* NaRbSe [P4/nmm]: ML-r2SCAN G 11.6 GPa
* B7Cu3IO13 boracite: ML-r2SCAN+U ΔEf -2.15 eV atom⁻¹
* Al2Te2Se [Cc], (010) surface, from the bulk band edges: ML-r2SCAN valence band maximum below the vacuum level 5.69 eV
* O5Tl4W [P4/n], V_O migration, ion charge: -2, path: the easiest: ML-r2SCAN on a learned potential's paths activation energy for migration 0.60 eV
* Ta2Se3(10-1) [P21/m]/Sb2Te3(0001) [R-3m] Schottky contact: ML-r2SCAN+rVV10 with HSE06 band edges (remark: this method failed a lab check) Ec − EF at the interface -0.04 eV
* Co3Ga4NiTi6Y [I4/mmm]: ML-r2SCAN room-temperature resistivity 85 μΩ cm
* Os15PtSi16 [P2/m]: ML-r2SCAN, quasi-harmonic to first order average linear CTE at 300 K (r2SCAN) 5.8 ppm/°C
* Au2PdSr [P4/mmm]: ML-r2SCAN ΔEf -0.54 eV atom⁻¹